formula; space group; system; method; remark; result
HZO; I41/amd; -; ML-PBE0; without LO-TO splitting; highest-frequency Γ mode without LO–TO splitting 751 1/cm
Mg3Mn2O5; Immm; (011) slab, from the bulk band edges; ML-hybrid DFT (HSE06); -; E_vac − E_VBM 4.31 eV
AlFeCoAs3O12; P-1; -; ML-hybrid DFT (HSE06); -; electronic contribution to the dielectric constant 3.48
Nb4C3N; Pm; neutral vacancy on the nitrogen sublattice, N-rich; ML-DFT (r2SCAN); -; E_form 1.80 eV